# Properties predicted by machine learning for possibly hypothetical materials

* Fe₆₁W₁₃Ni₁₁B₁₅ amorphous alloy: ML-r²SCAN (remark: a learned potential made the glass; the modulus is about 15% above a fully relaxed glass's) Young's modulus 169 GPa
* Ag₃PS₄ (010) (Pmn2₁) with a Ho (10-11) (P6₃/mmc) overlayer: ML-r2SCAN+rVV10 with HSE06 band edges (remark: this method failed a lab check; 4f levels left out) electron barrier 1.07 eV
* CaSe (Fm-3m), Se migration by the vacancy mechanism, charge: -2, path: the easiest: ML-r2SCAN+rVV10 on a learned potential's paths migration barrier 2.00 eV
* AlAs₀.₇₅Sb₀.₂₅/GaAs₀.₇₅P₀.₁₂₅Sb₀.₁₂₅ heterojunction, coherently strained to (001)-oriented GaAs: ML-HSE06 + spin-orbit coupling (remark: this method failed a lab check) electron barrier from the first layer into the second 0.03 eV
* Gd₃ONSe₂ (C2/m): ML-HSE predicted band gap 2.81 eV
* monolayer WSSe (Se side down) on Ru(0001): ML-r2SCAN+rVV10 with HSE06 band edges (remark: this method failed a lab check) electron barrier 0.98 eV
* Sr2LaFe3O8 (P4/mmm): ML-r2SCAN+U (remark: without LO-TO splitting) highest zone-center phonon frequency 695 cm⁻¹
* NbP (001) (I4₁md)/TiSi₂ (111) (Fddd): ML-r2SCAN+rVV10 (remark: this method failed a lab check) work of separation 3.77 J/m²